Surrogate-model predictions for possibly hypothetical materials:

Q: What does ML-r²SCAN give for amorphous Ni70La15Hf15 (remark: a learned potential made the glass; the modulus is about 15% above a fully relaxed glass's)?
A: The elastic modulus is 79 GPa.

Q: What does ML-r2SCAN+rVV10 give for amorphous Si31Ge28Se41 (remark: a learned potential made the glass)?
A: The elastic modulus is 41.6 GPa.

Task: estimate the ML-r²SCAN result for magnesium-molybdenum-nitrogen glass (9 at.% Mg, 9 at.% Mo and 82 at.% N) (remark: a learned potential made the glass; the modulus is about 15% above a fully relaxed glass's).
Answer: elastic modulus 50.8 GPa

Q: What does ML-r²SCAN give for glassy titanium-iron-boron (34 at.% Ti, 32 at.% Fe and 34 at.% B) (remark: a learned potential made the glass; the modulus is about 15% above a fully relaxed glass's)?
A: The elastic modulus is 190 GPa.

Q: What does ML-r2SCAN+rVV10 give for lanthanum-hydrogen glass (52 at.% La and 48 at.% H, ρ = 1.919 g/cm³) (remark: a learned potential made the glass)?
A: The elastic modulus is 42.2 GPa.

Task: estimate the ML-r2SCAN+rVV10 result for amorphous Pd51Bi49 oxide (remark: a learned potential made the glass).
Answer: elastic modulus 54 GPa

Task: estimate the ML-r2SCAN+rVV10 result for Sr-Ge-La-O glass (cation ratio Sr:Ge:La = 44:44:12) (remark: a learned potential made the glass).
Answer: elastic modulus 61 GPa

Task: estimate the ML-r2SCAN+rVV10 result for amorphous Al81B19 oxynitride with 24% N (remark: a learned potential made the glass).
Answer: elastic modulus 162 GPa

Task: estimate the ML-r2SCAN+rVV10 result for Sc-Ge-Pb-O glass (cation ratio Sc:Ge:Pb = 44:41:15) (remark: a learned potential made the glass).
Answer: elastic modulus 80 GPa

Q: What does ML-r2SCAN+rVV10 give for Sc-Zr-Bi-O glass (cation ratio Sc:Zr:Bi = 39:35:26) (remark: a learned potential made the glass)?
A: The elastic modulus is 103 GPa.

Q: What does ML-r2SCAN+rVV10 give for tin-germanium-tellurium-selenium glass (21 at.% Sn, 32 at.% Ge, 25 at.% Te and 22 at.% Se) (remark: a learned potential made the glass)?
A: The elastic modulus is 30.0 GPa.

Task: estimate the ML-r2SCAN+rVV10 result for Al-La-Ti-O glass (cation ratio Al:La:Ti = 75:17:8) (remark: a learned potential made the glass).
Answer: elastic modulus 126 GPa

Task: estimate the ML-r2SCAN+rVV10 result for titanium-silicon-antimony-sulfur glass (36 at.% Ti, 21 at.% Si, 15 at.% Sb and 28 at.% S) (remark: a learned potential made the glass).
Answer: elastic modulus 79 GPa

Task: estimate the ML-r2SCAN+rVV10 result for Si-Al-B-Ca-O glass (cation ratio Si:Al:B:Ca = 30:29:27:14) (remark: a learned potential made the glass).
Answer: elastic modulus 66 GPa

Task: estimate the ML-r2SCAN+rVV10 result for amorphous Nb65Ta25Ti10 oxide (remark: a learned potential made the glass).
Answer: elastic modulus 74 GPa

Task: estimate the ML-r2SCAN+rVV10 result for amorphous Ni53Hf40N7 at 2.293 g/cm³ (remark: a learned potential made the glass).
Answer: elastic modulus 129 GPa

Q: What does ML-r2SCAN+rVV10 give for amorphous C96Si4 at 3.399 g/cm³ (remark: a learned potential made the glass)?
A: The elastic modulus is 715 GPa.

Q: What does ML-r2SCAN+rVV10 give for glassy W₃Ag (remark: a learned potential made the glass)?
A: The elastic modulus is 153 GPa.

Q: What does ML-r2SCAN+rVV10 give for amorphous Si59B30Hf11 oxide (remark: a learned potential made the glass)?
A: The elastic modulus is 54 GPa.

Q: What does ML-r2SCAN+rVV10 give for amorphous B77Ir23 oxynitride with 28% N (remark: a learned potential made the glass)?
A: The elastic modulus is 71 GPa.

Task: estimate the ML-r2SCAN+rVV10 result for Zn-Al-Bi-O glass (cation ratio Zn:Al:Bi = 65:28:7) (remark: a learned potential made the glass).
Answer: elastic modulus 93 GPa

Task: estimate the ML-r2SCAN+rVV10 result for amorphous Sn77In15Hf8 oxide (remark: a learned potential made the glass).
Answer: elastic modulus 128 GPa

Task: estimate the ML-r2SCAN+rVV10 result for amorphous Si77Ti18Sr5 oxide (remark: a learned potential made the glass).
Answer: elastic modulus 63 GPa

Task: estimate the ML-r2SCAN+rVV10 result for amorphous Si52B27Co21 oxide (remark: a learned potential made the glass).
Answer: elastic modulus 50.8 GPa